# Approximate values from a learned model for possibly hypothetical materials (not first-principles results)

Crystal & Symmetry & Theory & Conduction spin splitting [meV] \\
\hline
FrRb11Y3MgF23 & P21/m & ML-r2SCAN with spin–orbit coupling & 0.0 \\